Estimates for ideal, clean interfaces

Compound & Functional & Work of separation [J/m²] \\
\hline
hexagonal WC (10$\bar{1}$0) on monoclinic TiO (201) & surrogate r²SCAN+rVV10 & 4.22 \\
orthorhombic V$_3$B$_4$ (001) on cubic YMg (110) & surrogate r²SCAN+rVV10 & 3.17 \\